Estimated by a model fitted to DFT

When the Nb_Zn-Y_In complex in crystalline InGaZnO4, with Ga and Zn ordered in rows is calculated with ML-HSE06 (remark: shallow levels aren't counted), the position of the +2/+1 level above the VBM is 2.62 eV.
When a nearest-neighbor pair of a C interstitial and a Ga atom occupying a Zr site in m-ZrO2 is calculated with ML-estimated HSE06 (remark: shallow levels aren't counted), the transition level above valence band (+3/+1) is 3 eV.
When a pair made of vanadium in an interstitial position and oxygen in an interstitial position in cubic C (space group Fd-3m) is calculated with ML-estimated HSE06 (remark: shallow levels aren't counted), the (+/0) defect level above the top of the valence band is 2.58 eV.
We ran ML-predicted HSE06 on Cl substituting for N paired with Ni replacing a B atom in bulk hexagonal BN (remark: shallow levels aren't counted) and found that its position of the +1/0 level above the VBM is 3.73 eV.
When interstitial Mn next to interstitial O in 4H-SiC is calculated with estimated HSE06 (remark: shallow levels aren't counted), the position of the 0/-1 level above the VBM is 2.41 eV.
We ran surrogate HSE06 on the Mg-on-Ga substitution and Na substituting for Ga on neighbouring sites in cubic GaP (remark: shallow levels aren't counted) and found that its transition level above valence band (0/-1) is 0.18 eV.
We ran ML-estimated HSE06 on the Mg_In-Sr_In complex in bixbyite In2O3 (remark: shallow levels aren't counted) and found that its thermodynamic charge transition level (0/-1) from the valence band is 1.21 eV.
We ran estimated HSE06 on the C_Hf-N_i complex in hafnon, HfSiO4 (remark: shallow levels aren't counted) and found that its +2/+1 charge-state transition energy above the VBM is 2.04 eV.
When a nearest-neighbor pair of interstitial Li and a Be atom at an interstitial site in wurtzite GaN (space group P63mc) is calculated with estimated HSE06 (remark: shallow levels aren't counted), the transition level above valence band (+3/+1) is 2.88 eV.
When nitrogen substituting for selenium beside germanium substituting for zinc in zinc-blende ZnSe is calculated with ML-predicted HSE06 (remark: shallow levels aren't counted), the +1/-1 ionization level above the VBM is 1.85 eV.
We ran ML-estimated HSE06 on a copper interstitial beside titanium at a hafnium site in monoclinic HfO2 (remark: shallow levels aren't counted) and found that its transition level above valence band (0/-1) is 4.95 eV.
When Ca on Zn's site next to S on O's site in wurtzite ZnO is calculated with estimated HSE06 (remark: shallow levels aren't counted), the +2/0 level, VBM-referenced is 0.27 eV.